{"formula": "Ge0.21875Si0.78125/AlP heterojunction, coherently strained to (110)-oriented Ge", "xc": "ML-HSE06+SOC", "remark": "this method failed a lab check", "electron barrier from the first layer into the second [eV]": 0.0}
{"formula": "GaSb0.3125As0.6875/Al0.375Ga0.625As0.5P0.5 heterojunction, coherently strained to (001)-oriented Al0.75Ga0.25P", "xc": "ML-HSE06+SOC", "remark": "this method failed a lab check", "electron barrier from the first layer into the second [eV]": 0.0}
{"formula": "In0.4375Ga0.5625As0.875P0.125/ZnTe0.75S0.25 heterojunction, coherently strained to (001)-oriented Zn0.625Cd0.375Se", "xc": "ML-HSE06+SOC", "remark": "this method failed a lab check", "electron barrier from the first layer into the second [eV]": 0.9}
{"formula": "In0.8125Al0.1875P/In0.75Al0.25As0.5625P0.4375 on InP(001)", "xc": "ML-HSE06+SOC", "remark": "this method failed a lab check", "electron barrier from the first layer into the second [eV]": -0.2}
{"formula": "Cd0.25Mg0.75S0.0625Te0.9375/Cd0.5625Zn0.4375Te heterojunction, coherently strained to (001)-oriented CdTe", "xc": "ML-HSE06+SOC", "remark": "this method failed a lab check", "electron barrier from the first layer into the second [eV]": -0.4}
{"formula": "Ge0.90625Si0.09375/AlP0.5625As0.4375 heterojunction, coherently strained to (001)-oriented GaAs", "xc": "ML-HSE06+SOC", "remark": "this method failed a lab check", "electron barrier from the first layer into the second [eV]": -0.3}
{"formula": "In0.8125Al0.1875As0.5P0.5/In0.5Al0.4375Ga0.0625As heterojunction, coherently strained to (110)-oriented GaSb", "xc": "ML-HSE06+SOC", "remark": "this method failed a lab check", "electron barrier from the first layer into the second [eV]": 0.1}
{"formula": "In0.375Al0.625As0.8125Sb0.1875/In0.3125Al0.6875As0.875P0.125 heterojunction, coherently strained to (001)-oriented InP", "xc": "ML-HSE06+SOC", "remark": "this method failed a lab check", "electron barrier from the first layer into the second [eV]": 0.1}
{"formula": "Zn0.5625Cd0.4375Se0.75Te0.25/Ga0.75Al0.25Sb heterojunction, coherently strained to (001)-oriented InP", "xc": "ML-HSE06+SOC", "remark": "this method failed a lab check", "electron barrier from the first layer into the second [eV]": 0.6}
{"formula": "CdSe0.9375S0.0625/InP0.5As0.5 heterojunction, coherently strained to (001)-oriented In0.625Al0.375As", "xc": "ML-HSE06+SOC", "remark": "this method failed a lab check", "electron barrier from the first layer into the second [eV]": 0.1}
{"formula": "In0.6875Al0.0625Ga0.25P/In0.25Ga0.75As0.5625P0.4375 heterojunction, coherently strained to (110)-oriented GaAs", "xc": "ML-HSE06+SOC", "remark": "this method failed a lab check", "electron barrier from the first layer into the second [eV]": -0.1}
{"formula": "Al0.25Ga0.75N/In0.3125Al0.25Ga0.4375N on ZnO(0001)", "xc": "ML-HSE06+SOC", "remark": "this method failed a lab check", "electron barrier from the first layer into the second [eV]": -0.7}
{"formula": "Ga0.25Al0.75P/Al0.6875In0.3125P heterojunction, coherently strained to (110)-oriented GaAs0.5P0.5", "xc": "ML-HSE06+SOC", "remark": "this method failed a lab check", "electron barrier from the first layer into the second [eV]": 0.0}
{"formula": "In0.3125Ga0.6875As/In0.4375Al0.5625As0.5P0.5 on InP(110)", "xc": "ML-HSE06+SOC", "remark": "this method failed a lab check", "electron barrier from the first layer into the second [eV]": 0.7}
{"formula": "AlSb/In0.375Al0.5625Ga0.0625As heterojunction, coherently strained to (001)-oriented InP", "xc": "ML-HSE06+SOC", "remark": "this method failed a lab check", "electron barrier from the first layer into the second [eV]": -0.3}
{"formula": "In0.9375Ga0.0625As/In0.75Al0.25As0.5P0.5 on InP(001)", "xc": "ML-HSE06+SOC", "remark": "this method failed a lab check", "electron barrier from the first layer into the second [eV]": 0.6}
{"formula": "In0.125Al0.1875Ga0.6875As/AlSb0.5625As0.4375 heterojunction, coherently strained to (001)-oriented GaAs", "xc": "ML-HSE06+SOC", "remark": "this method failed a lab check", "electron barrier from the first layer into the second [eV]": 0.0}
{"formula": "Al0.6875In0.3125N/Ga0.4375Al0.5625N heterojunction, coherently strained to (0001)-oriented GaN", "xc": "ML-HSE06+SOC", "remark": "this method failed a lab check", "electron barrier from the first layer into the second [eV]": 0.9}
{"formula": "Al0.4375In0.5625P/Al0.3125Ga0.6875As0.8125Sb0.1875 heterojunction, coherently strained to (001)-oriented GaAs", "xc": "ML-HSE06+SOC", "remark": "this method failed a lab check", "electron barrier from the first layer into the second [eV]": 0.1}
{"formula": "Ge/GaAs0.375P0.625 on Ge(110)", "xc": "ML-HSE06+SOC", "remark": "this method failed a lab check", "electron barrier from the first layer into the second [eV]": 0.2}
{"formula": "In0.125Ga0.875As0.6875Sb0.3125/In0.5Al0.1875Ga0.3125As heterojunction, coherently strained to (001)-oriented InP", "xc": "ML-HSE06+SOC", "remark": "this method failed a lab check", "electron barrier from the first layer into the second [eV]": -0.1}
{"formula": "Al0.0625Ga0.9375As0.125Sb0.875/AlAs0.5625Sb0.4375 on InP(001)", "xc": "ML-HSE06+SOC", "remark": "this method failed a lab check", "electron barrier from the first layer into the second [eV]": 0.0}
{"formula": "In0.0625Al0.9375As0.6875Sb0.3125/Ga0.0625In0.9375As heterojunction, coherently strained to (001)-oriented InP", "xc": "ML-HSE06+SOC", "remark": "this method failed a lab check", "electron barrier from the first layer into the second [eV]": -1.0}
{"formula": "InP0.9375As0.0625/MgTe0.5S0.5 heterojunction, coherently strained to (001)-oriented GaSb", "xc": "ML-HSE06+SOC", "remark": "this method failed a lab check", "electron barrier from the first layer into the second [eV]": 1.2}
{"formula": "In0.375Ga0.625As0.6875Sb0.3125/InP0.8125As0.1875 heterojunction, coherently strained to (001)-oriented ZnSe", "xc": "ML-HSE06+SOC", "remark": "this method failed a lab check", "electron barrier from the first layer into the second [eV]": 0.0}
{"formula": "AlSb0.5As0.5/Al0.4375Ga0.5625As0.0625Sb0.9375 heterojunction, coherently strained to (001)-oriented AlP0.1875Sb0.8125", "xc": "ML-HSE06+SOC", "remark": "this method failed a lab check", "electron barrier from the first layer into the second [eV]": 0.3}
{"formula": "Al0.9375In0.0625As/Ge0.875Si0.125 heterojunction, coherently strained to (001)-oriented Si0.25Ge0.75", "xc": "ML-HSE06+SOC", "remark": "this method failed a lab check", "electron barrier from the first layer into the second [eV]": 0.1}
{"formula": "Si0.96875Ge0.03125/Si0.15625Ge0.84375 on GaAs(001)", "xc": "ML-HSE06+SOC", "remark": "this method failed a lab check", "electron barrier from the first layer into the second [eV]": 0.7}
{"formula": "MgTe/Mg0.5625Hg0.4375Te heterojunction, coherently strained to (110)-oriented MgTe", "xc": "ML-HSE06+SOC", "remark": "this method failed a lab check", "electron barrier from the first layer into the second [eV]": -1.1}
{"formula": "In0.0625Ga0.9375As0.8125Sb0.1875/InSb0.25P0.75 heterojunction, coherently strained to (110)-oriented AlSb", "xc": "ML-HSE06+SOC", "remark": "this method failed a lab check", "electron barrier from the first layer into the second [eV]": 0.3}
{"formula": "InP/In0.3125Al0.6875As0.6875P0.3125 heterojunction, coherently strained to (001)-oriented In0.6875Al0.3125P", "xc": "ML-HSE06+SOC", "remark": "this method failed a lab check", "electron barrier from the first layer into the second [eV]": 0.5}
{"formula": "GaP/ZnSe heterojunction, coherently strained to (001)-oriented Zn0.5625Cd0.4375Se", "xc": "ML-HSE06+SOC", "remark": "this method failed a lab check", "electron barrier from the first layer into the second [eV]": 0.1}